- amorphous Na–Si–Se–S (27 at.% Na, 10 at.% Si, 23 at.% Se and 40 at.% S): ML-r2SCAN+rVV10 (remark: a learned potential made the glass) material density 3.0 g/cm^3
- amorphous Fe67Ta20Y13: ML-DFT (r2SCAN) (remark: a learned potential made the glass) material density 9.2 g/cm^3
- amorphous Zr-Si-Hf-O-N (cation ratio Zr:Si:Hf = 44:42:14, N/(N+O) = 0.76): ML-r2SCAN+rVV10 (remark: a learned potential made the glass) material density 5.3 g/cm^3
- amorphous Sn–As–S (14 at.% Sn, 29 at.% As and 57 at.% S): ML-r2SCAN+rVV10 (remark: a learned potential made the glass) material density 3.6 g/cm^3
- amorphous BSiOx (B:Si = 86:14): ML-r2SCAN+rVV10 (remark: a learned potential made the glass) material density 2.0 g/cm^3
- amorphous Hf-Al-Zr-O-N (cation ratio Hf:Al:Zr = 43:40:17, N/(N+O) = 0.17): ML-r2SCAN+rVV10 (remark: a learned potential made the glass) material density 6.8 g/cm^3
- amorphous Hf0.39Al0.25P0.23Li0.13Ox: ML-r2SCAN+rVV10 (remark: a learned potential made the glass) material density 5.5 g/cm^3
- amorphous As36Si11Ge5Se48: ML-r2SCAN+rVV10 (remark: a learned potential made the glass) material density 4.1 g/cm^3